two-layer LiC6N6H4O2 slab by ML-r²SCAN+rVV10 (remark: this method failed a lab check) -> work of adhesion (Wad) 0.262 J/m^2
bilayer Nb3SiTe6 by ML-r²SCAN+rVV10 (remark: this method failed a lab check) -> work of adhesion (Wad) 0.360 J/m^2
two-layer VPS3 slab by ML-r²SCAN+rVV10 (remark: this method failed a lab check) -> work of adhesion (Wad) 0.264 J/m^2
two-layer Ti3IrS8 slab by ML-r²SCAN+rVV10 (remark: this method failed a lab check) -> work of adhesion (Wad) 0.352 J/m^2
two-layer ZrPI slab by ML-r²SCAN+rVV10 (remark: this method failed a lab check) -> work of adhesion (Wad) 0.277 J/m^2
bilayer TiNbSe4 by ML-r²SCAN+rVV10 (remark: this method failed a lab check) -> work of adhesion (Wad) 0.356 J/m^2
two-layer CuBr(OH) slab by ML-r²SCAN+rVV10 (remark: this method failed a lab check) -> work of adhesion (Wad) 0.389 J/m^2
two-layer GeCl4O12 slab by ML-r²SCAN+rVV10 (remark: this method failed a lab check) -> work of adhesion (Wad) 0.238 J/m^2